Machine-learning estimates, not calculations

Task: estimate the surrogate r2SCAN+rVV10 result for Nb (100) grown on Cu2CdGeSe4 (103) (remark: this method failed a lab check: work of separation).
Answer: work of interfacial separation 3.53 J/m2

Task: estimate the surrogate r2SCAN+rVV10 result for ThSe (100) grown on tetragonal BaTiO3 (110) (remark: this method failed a lab check: work of separation).
Answer: work of interfacial separation 1.6 J/m2

Q: What does surrogate r2SCAN+rVV10 give for Ta2N (10-10) grown on Sn2S3 (001) (remark: this method failed a lab check: work of separation)?
A: The work of interfacial separation is 2.55 J/m2.

Task: estimate the surrogate r2SCAN+rVV10 result for Ta2N (10-10) grown on PdHg (101).
Answer: work of interfacial separation 2.78 J/m2

Q: What does surrogate r2SCAN+rVV10 give for BaMoO4 (001) grown on rhombohedral Al2O3 (0001)?
A: The work of interfacial separation is 1.19 J/m2.

Task: estimate the surrogate r2SCAN+rVV10 result for NaCl (110) grown on Cu3TaSe4 (110).
Answer: work of interfacial separation 0.58 J/m2

Q: What does surrogate r2SCAN+rVV10 give for P63/mmc Nb2GaC(0001) on Fm-3m TiC(100)?
A: The work of interfacial separation is 4.17 J/m2.

Task: estimate the surrogate r2SCAN+rVV10 result for I4/mmm TiGa3(101) on I-42d AgGaTe2(110) (remark: this method failed a lab check: work of separation).
Answer: work of interfacial separation 1.31 J/m2